Estimated by a model fitted to DFT

{"compound": "GaN", "space_group": "P63mc", "system": "Se on the N site paired with a N vacancy in the +2 charge state, wurtzite", "method": "ML-estimated r2SCAN", "migration energy [eV]": 4.25}
{"compound": "wurtzite ZnO", "system": "Re on Zn's site next to Ti on Zn's site", "method": "ML-predicted HSE06", "remark": "shallow levels aren't counted", "energy of the +3/+2 transition above the valence band top [eV]": 1.75}
{"compound": "α-Al2O3", "system": "Na at an Al site beside a Fe atom occupying an Al site", "method": "ML-estimated HSE06", "remark": "shallow levels aren't counted", "-1/-2 level, VBM-referenced [eV]": 2.16}
{"compound": "Y2O3", "space_group": "Ia-3", "system": "Co interstitial in the 0 charge state, bixbyite", "method": "ML-r2SCAN", "hopping barrier for long-range diffusion [eV]": 0.8}
{"compound": "molybdenite (MoS2)", "space_group": "P63/mmc", "system": "O on S's site next to interstitial Mn", "method": "estimated HSE06", "binding energy at E_F = the conduction band's bottom [eV]": 0.17}
{"compound": "wurtzite BeO", "space_group": "P63mc", "system": "nearest-neighbour pair of an interstitial Fe atom and the Li-on-Be substitution", "method": "surrogate HSE06", "binding energy evaluated at mid-gap [eV]": 1.1}
{"compound": "diamond-cubic germanium", "system": "substitutional Al dopant neighboring vanadium at an interstitial site", "method": "estimated DFT-HSE06", "E_b for Al_Ge[-] + vanadium_i[2+] ⇌ (Al_Ge–vanadium_i)[+] (positive if bound) [eV]": 0.85}
{"compound": "diamond", "system": "N_C-Ni_i complex", "method": "ML-HSE06", "binding energy associated with N_C(0) + Ni_i(0) → N_C–Ni_i(0) [eV]": 2.05}
{"compound": "zinc-blende GaAs", "space_group": "F-43m", "system": "S on As's site next to interstitial Fe", "method": "estimated HSE06", "remark": "shallow levels aren't counted", "ε(+2/+1) above the valence band maximum [eV]": 0.32}
{"compound": "SiC", "space_group": "F-43m", "system": "Ta migration by the vacancy mechanism, 3C, on C's site, paired with a vacancy of C, charge -2", "method": "estimated r2SCAN", "hopping barrier for long-range diffusion [eV]": 4.42}
{"compound": "In0.5Ga0.5As, with In and Ga in alternate (001) planes (the real alloy is mostly random)", "system": "V_In-Cr_i pair", "method": "ML-HSE06", "remark": "shallow levels aren't counted", "0/-1 level, VBM-referenced [eV]": 0.38}
{"compound": "cuprite Cu2O", "system": "first-neighbour pair formed by a single Cr interstitial and a single F interstitial", "method": "ML-estimated HSE06", "fixed-charge binding energy for Cr_i(+1) + F_i(-1) → Cr_i–F_i(0) [eV]": 0.96}
{"compound": "Ir", "space_group": "Fm-3m", "system": "In on Ir moving with a neighbouring V_Ir, fcc", "method": "ML-estimated r2SCAN", "hopping barrier for long-range diffusion [eV]": 2.65}
{"compound": "zinc-blende GaSb", "system": "O_Sb-Zn_Ga complex", "method": "ML-estimated HSE06", "pair binding energy (O_Sb(+1) + Zn_Ga(-1) → O_Sb–Zn_Ga(0)) [eV]": 0.65}
{"compound": "silicon", "system": "Cu_i-Si_i complex", "method": "ML-HSE06", "energy lowering upon pairing, Cu_i(+1) + Si_i(+1) → Cu_i–Si_i(+2) [eV]": 0.35}
{"compound": "bixbyite In2O3", "system": "cadmium at an indium site next to substitutional cadmium on the indium sublattice", "method": "ML-predicted HSE06", "remark": "shallow levels aren't counted", "(+1/0) level measured from the valence band maximum [eV]": 0.53}